Surrogate-model predictions

We ran ML-estimated HSE06 on the complex formed by a Mg-for-B substitution and a Mn-for-B substitution (Mg_B–Mn_B) in h-BN and found that its binding energy E_b ((Mg_B–Mn_B)^{-2} formed from Mg_B^{-1} + Mn_B^{-1}, > 0 is attractive) is -0.48 eV.
When Te on O's site next to Ti on Ga's site in β-Ga2O3 [C2/m] is calculated with estimated HSE06 (remark: shallow levels aren't counted), the charge-state transition level (+1/0) referenced to the VBM is 3.51 eV.
We ran ML-estimated HSE06 on the complex formed by a Mn-for-Ga substitution and a W-for-Ga substitution (Mn_Ga–W_Ga) in alpha-GaN and found that its binding energy E_b ((Mn_Ga–W_Ga)^{+3} formed from Mn_Ga^{0} + W_Ga^{+3}, > 0 is attractive) is 0.25 eV.
We ran ML-estimated HSE06 on the complex formed by a Mo-for-Al substitution and a Sn-for-Al substitution (Mo_Al–Sn_Al) in θ-Al2O3 [C2/m] and found that its binding energy E_b ((Mo_Al–Sn_Al)^{+1} formed from Mo_Al^{0} + Sn_Al^{+1}, > 0 is attractive) is 0.07 eV.